Estimated by a model fitted to DFT

Crystal, Method, Remark, Work of separation [J m-2]
P63/mmc Tc(10-10)/P6/mmm VB2(10-11) interface, ML-estimated r2SCAN+rVV10, -, 4.6
Pm-3m NdZn(111)/P63/mmc Ti3SiC2(0001) interface, ML-estimated r2SCAN+rVV10, -, 3.54
Sr(111) on CoSi(001) (FeSi structure), ML-estimated r2SCAN+rVV10, "this method has passed no lab check, and failed one on pairs that react", 2.07
P63/mmc Zr(10-11)/Pnma PbBr2(001) interface, ML-estimated r2SCAN+rVV10, this method failed a lab check: work of separation, 2.15
P63/mmc V2GaC(0001)/P63/mmc Be(0001) interface, ML-estimated r2SCAN+rVV10, -, 4.46
Cmcm Pd3Te2(021)/P4/mmm FePt(001) interface, ML-estimated r2SCAN+rVV10, -, 3.31
Pmn21 TaIrTe4(001)/Pna21 ZnCl2(100) interface, ML-estimated r2SCAN+rVV10, this method failed a lab check: work of separation, 0.37
Fm-3m Fe3Al(100)/C2/m Ni3Sn4(001) interface, ML-estimated r2SCAN+rVV10, -, 3.72
Pmn21 Cu2ZnSiS4(010)/I-42d AgAlSe2(103) interface, ML-estimated r2SCAN+rVV10, -, 0.37
P63/mmc Mo2GaC(0001)/Fm-3m PtIn2(111) interface, ML-estimated r2SCAN+rVV10, -, 2.99
Fm-3m Rh(111) on P63/mcm Y5Si3(0001), ML-estimated r2SCAN+rVV10, -, 4.29
Pm-3m LaCd(111)/P-3m1 Hf2N2S(0001) interface, ML-estimated r2SCAN+rVV10, this method failed a lab check: work of separation, 1.63
Pm-3m YPt3(100)/Cmcm AgCuS(110) interface, ML-estimated r2SCAN+rVV10, this method failed a lab check: work of separation, 2.24
I4/mmm Pt2Si(101)/Pm-3m LiTl(110) interface, ML-estimated r2SCAN+rVV10, -, 2.3
Pnnm RuSb2(101)/P42/mnm MgTa2O6(100) interface, ML-estimated r2SCAN+rVV10, -, 0.6
Pm-3m LaCd(100)/Fm-3m LiF(100) interface, ML-estimated r2SCAN+rVV10, this method failed a lab check: work of separation, 0.44
P-3m1 NiTe2(0001)/Fm-3m Ir(111) interface, ML-estimated r2SCAN+rVV10, -, 2.16
Ti(0001) in contact with IrSi(011), ML-estimated r2SCAN+rVV10, "this method has passed no lab check, and failed one on pairs that react", 4.7
C2/m Y2Si2O7(110) on R-3m KYS2(0001), ML-estimated r2SCAN+rVV10, -, 0.3
Cmcm TiSi2(010)/P4/nmm NdOCl(001) interface, ML-estimated r2SCAN+rVV10, this method failed a lab check: work of separation, 0.64
P6/mmm LaGa2(10-12) on P4/nmm ThOTe(001), ML-estimated r2SCAN+rVV10, this method failed a lab check: work of separation, 0.97
P63/mmc Zn(0001)/F-43m CdTe(111)B interface, ML-estimated r2SCAN+rVV10, this method failed a lab check: work of separation, 0.63
P42/mnm ZnF2(100)/Fm-3m GeTe(100) interface, ML-estimated r2SCAN+rVV10, -, 0.31
Cmcm CrB(111)/Fm-3m LaSe(100) interface, ML-estimated r2SCAN+rVV10, -, 1.99